According to ML-r2SCAN, a (001)-oriented monoclinic Fe2 Ge3 O7 Se2 surface (C2/m) has a surface energy of 0.07 J/m2.

At the ML-r2SCAN level, a (10-14)-oriented rhombohedral As6 C1 Nb2 O24 Sn1 surface (R3) shows a surface energy of 0.86 J/m2.

At the ML-r2SCAN+rVV10 level, a (001)-oriented orthorhombic Ag1 Ge1 Rh1 S4 surface (Imma) shows a surface energy of 0.81 J/m2.

At the ML-LDA level, a (221)-oriented cubic Zr-Zn compound ZrZn surface (Pm-3m) shows a surface energy of 2.18 J/m2.

At the ML-r2SCAN level, the (01-12) facet of rhombohedral scandium iron cobalt carbide (Sc3Fe2CoC6) (R-3m) shows a surface energy of 1.86 J/m2.

At the ML-PBEsol level, the (100) surface of TiFe6Ge (P4/mmm) shows a surface energy of 2.52 J/m2.

According to ML-r2SCAN, a (11-1)-oriented monoclinic Mg2 P1 Sb3 Sn2 surface (C2) has a surface energy of 0.54 J/m2.

At the ML-r2SCAN level, the (100) surface of AcTl2Si13 (Cmcm) shows a surface energy of 0.63 J/m2.

At the ML-r2SCAN+U level, the (01-12) facet of trigonal barium cadmium niobium oxide (Ba3CdNb2O9) (P-3m1) shows a surface energy of 0.92 J/m2.

According to ML-r2SCAN+rVV10, a (001)-oriented tetragonal Sb1 Se1 Zr1 surface (P4/nmm) has a surface energy of 0.46 J/m2.

At the ML-r2SCAN+rVV10 level, the (321) facet of cubic rhodium tantalum telluride (Rh3TaTe2) (I4_132) shows a surface energy of 1.02 J/m2.

At the ML-r2SCAN level, a (110)-oriented orthorhombic F2 Ni1 O1 Rb2 surface (Immm) shows a surface energy of 0.26 J/m2.

According to ML-r2SCAN, the (001) surface of Sm2Ga2In (Cmmm) has a surface energy of 1.19 J/m2.

According to ML-r2SCAN, a (01-15)-oriented rhombohedral Ge1 Na1 O2 surface (R-3m) has a surface energy of 0.31 J/m2.

According to ML-r2SCAN, a (103)-oriented orthorhombic Ca-Pt compound Ca3Pt2 surface (Immm) has a surface energy of 0.76 J/m2.

At the ML-r2SCAN level, the (101) surface of RbNa3SiO4 (P-1) shows a surface energy of 0.50 J/m2.

At the ML-PBEsol level, a (211)-oriented cubic ordered Hf0.5Zr0.5C surface (Fd-3m) shows a surface energy of 2.92 J/m2.

At the ML-r2SCAN+rVV10 level, the (210) facet of tetragonal strontium yttrium nitride (Sr3YN3) (P4/mmm) shows a surface energy of 0.84 J/m2.

According to ML-r2SCAN+rVV10, the (0001) facet of rhombohedral thallium barium sulfide (Tl2BaS2) (R-3m) has a surface energy of 0.15 J/m2.

According to ML-r2SCAN, the (0001) facet of trigonal scandium indium tantalum oxide (ScIn2TaO6) (P312) has a surface energy of 0.51 J/m2.

According to ML-r2SCAN, a (20-21)-oriented hexagonal Sm-Al-In compound SmAlIn surface (P-62m) has a surface energy of 1.05 J/m2.

At the ML-r2SCAN level, a (100)-oriented tetragonal As1 Nb1 O5 surface (P4_12_12) shows a surface energy of 0.90 J/m2.

At the ML-r2SCAN level, the (001) surface of YTi2Al4 (I4/mmm) shows a surface energy of 1.69 J/m2.

According to ML-r2SCAN+rVV10, the (511) facet of cubic tin sulfide (SnS2) (Pa-3) has a surface energy of 0.27 J/m2.

According to ML-r2SCAN, the (015) facet of orthorhombic lanthanum palladium silicide (LaPd4Si) (Pnma) has a surface energy of 1.32 J/m2.

At the ML-r2SCAN level, the (100) facet of cubic silver indium sulfide (AgIn2S4) (Fd-3m) shows a surface energy of 0.36 J/m2.

According to ML-r2SCAN+rVV10, a (10-11)-oriented rhombohedral Bi1 F24 Os1 P8 surface (R3m) has a surface energy of 0.09 J/m2.

At the ML-r2SCAN level, the (0001) facet of hexagonal hafnium molybdenum silicide (Hf3Mo2Si3) (P6_3/mcm) shows a surface energy of 2.26 J/m2.

According to ML-r2SCAN, the (001) facet of orthorhombic calcium aluminum phosphide (Ca3AlP3) (Pnma) has a surface energy of 0.67 J/m2.

According to ML-r2SCAN, the (11-22) facet of hexagonal praseodymium cobalt boride (Pr5Co19B6) (P6/mmm) has a surface energy of 1.93 J/m2.

According to ML-PBEsol, the (111) surface of Tm3AlN (Pm-3m) has a surface energy of 1.73 J/m2.

According to ML-r2SCAN, a (101)-oriented orthorhombic Al1 Co1 H2 In1 Se5 surface (Imm2) has a surface energy of 0.28 J/m2.